Surrogate-model predictions for real and hypothetical materials.

- Y₃Ge₂Si₂ (C2/m): ML-r2SCAN mean interband ε2 from 800 to 2500 nm 26
- Gd4IrZn (F-43m): ML-r2SCAN spin polarisation at Fermi level 1 %
- Zr2Cu2HgSe8 (C2/m): ML-r2SCAN volume 24 Å³/atom
- Sr₂Ir₃InGa₄ (Imm2): ML-r2SCAN mean sound speed 2.0 km/s
- PaO₂Br (Cmcm): ML-HSE06 estimated band gap with spin-orbit coupling 3.5 eV
- IrV(BO3)2 (R-3): ML-r²SCAN+U lead of parallel spins over the best other order 2 meV per magnetic atom
- tetragonal CaHCl(001)/zircon-type TbVO₄(100) heterointerface: ML-r²SCAN+rVV10 with HSE06 band edges (remark: 4f levels left out) conduction offset (film less substrate) 2.2 eV
- Ca₂HfFe₃N₆ (P2₁/m): ML-r2SCAN density 5.7 g/cm³
- Sr₂ScNbN₄ (P2/m): ML-r²SCAN shifted to the HSE06 gap birefringence at long wavelengths 0.23
- Zr7Nb2SiSb3 (P-4m2): ML-r2SCAN unscreened plasma energy of free electrons 2.6 eV
- Ca₂SrSbAs (Cmc2₁): ML-r²SCAN+rVV10 vibrational free energy (600 K) -194 meV/atom
- AgV2O6 (P-1): ML-r²SCAN+U shifted to the HSE06 gap efficiency of an ideal solar cell 0.5 μm thick by direct absorption 24 %
- Cs8ZrMo6O24 (C2/m), (100) surface: ML-r²SCAN+rVV10 filled surface states above valence top 0.17 eV
- LuCr2Ga4 (I4/mmm): ML-r2SCAN rms Fermi velocity 3.5 ×10⁵ m/s
- BaSc4Cu5Si4O20 (P4/ncc): ML-r²SCAN+U volume 11 Å³/atom
- MgCdBe₂Te₄ (I4̄2m): ML-r2SCAN strongest infrared line's intensity 1156 km/mol
- HfNbRhCo (F4̄3m): ML-r2SCAN reflectance (450 nm) 48 %
- MnTi(GeO₃)₂ (R3̄): ML-HSE06 electronic polarisability 16 Å³ per formula unit
- YbPtP (P6̄m2): ML-r2SCAN daylight through a 10 nm film 38 %
- YIr₂Mg₂ (P4/nmm): ML-r2SCAN mean phonon frequency 165 cm-1
- Cu₂MnV₃(PO₄)₆ (P1): ML-r²SCAN+U bulk over shear modulus 2.9
- RbWO(P₂O₇) (P2₁/c): ML-r²SCAN+U zero point energy 89 meV/atom
- WCo₃ (I4/mmm): ML-r2SCAN universal anisotropy index 1.0
- C₆H₆ClN₅ (P2₁): ML-r²SCAN+rVV10 shifted to the HSE06 gap refractive index at 589 nm 1.9